Estimates, from a fitted model

Columns: ML-estimated coefficient of thermal conductivity [W/(m K)]; ML-estimated highest zone-center phonon frequency [cm⁻¹]; ML-estimated volume per atom [Å³]; ML-estimated Debye temperature θ_D [kelvins]
TiGa1.6745Al0.2955, 21 324 15.84 440
Na2Sb4O11 (C2/m, monoclinic), 7.1 826 12.46 440
Nd2Ge2Te7, 0.68 231 31.4 170
Ba0.74Cd0.26Se, 1.1 172 31.8 190
MgSiAg2S4, 0.52 528 21.3 260
Sn3Gd4S12, 1.1 349 21.3 280
AuS4Sb, 2.4 417 24.1 180
CuMnS2, 5.6 342 18.27 270
Ga4Ge3O12, 7.2 947 12.20 470
Hg3TeS6, 0.58 397 25.0 160
PrCa4B3S10, 1.2 875 21.5 320
TiFeSb (F-43m), 13 275 17.64 350
Al0.92Sc0.08N, 14 807 10.73 890
Ru0.94Fe0.06S2, 15 462 14.62 540
In2Te2S, 0.8 328 32.1 170
K0.85Rb0.15F, 2.7 227 19.73 310